Compound	Symmetry	Theory	Predicted direct band gap [eV]
GdAlCl6	C2	ML-r2SCAN+rVV10	3.65
RbNiI$_3$	No. 201	ML-r2SCAN+U+rVV10	1.87
Ra$_3$ZrO$_5$	No. 4	ML-r²SCAN	3.18
rubidium strontium orthophosphate	No. 62	ML-r²SCAN	5.90